formula  theory  remark  result
Fe(110) on CaWO4(112) (scheelite structure)  ML-r2SCAN+rVV10 with HSE06 band edges  -  φBn 1.2 eV
AlGaN2(0001)–ErGa3 interface  ML-r²SCAN  -  interface energy per unit area 0.8 J m-2
Si(110)–TiCu interface  ML-r2SCAN with HSE06 band edges  this method failed a lab check  φBn 0.3 eV
ZrS2 monolayer contacted by Nb(110)  ML-r2SCAN+rVV10 with HSE06 band edges  this method failed a lab check  φBn 0.6 eV